Estimated by a model fitted to DFT

## Cs2GeF6(111) on top of BaS(100)
surrogate r2SCAN+rVV10 results
work of separation: 0.23 J/m²

## P6/mmm CoSn(20-21) on I4/mcm Ta2Ni(101)
surrogate r2SCAN+rVV10 results
work of separation: 4.16 J/m²

## V3B2(201) on top of Ni(110)
surrogate r2SCAN+rVV10 results
work of separation: 4.7 J/m²

## Ag(110) on top of ScPtSb(110)
surrogate r2SCAN+rVV10 results
remark: this method failed a lab check: work of separation
work of separation: 1.78 J/m²

## Sr(001) on C(110) (diamond structure)
surrogate r2SCAN+rVV10 results
remark: this method failed its lab check
work of separation: 2.23 J/m²

## NbSb2(001) on top of CoSi(110)
surrogate r2SCAN+rVV10 results
work of separation: 2.81 J/m²

## TaGe2(10-10) on top of Ca2SiO4(110)
surrogate r2SCAN+rVV10 results
remark: this method failed a lab check: work of separation
work of separation: 1.13 J/m²

## Ta6S(100) on top of tetragonal MoO2(100)
surrogate r2SCAN+rVV10 results
work of separation: 2.55 J/m²

## MgCl2(0001) on top of LiO(10-10)
surrogate r2SCAN+rVV10 results
work of separation: 0.15 J/m²

## Cr(110) on ZnF2(110) (rutile structure)
surrogate r2SCAN+rVV10 results
remark: this method failed a lab check: a work of adhesion's change between two substrates
work of separation: 1.17 J/m²

## Pm-3n V3Sn(110) on Pm-3n W(110)
surrogate r2SCAN+rVV10 results
work of separation: 6.69 J/m²

## AgMg(110)/ZnF2(110)
surrogate r2SCAN+rVV10 results
remark: this method failed a lab check: a work of adhesion's change between two substrates
work of separation: 1.05 J/m²